glassy La0.71B0.29O1.5
functional: ML-r2SCAN with HSE06's shift
remark: a learned potential made the glass; this method failed a lab check
predicted Tauc gap energy E_T: 5.41 eV

amorphous Ti43Hf31Sc26 oxide
functional: ML-r2SCAN+rVV10
remark: a learned potential made the glass
Young's modulus: 135 GPa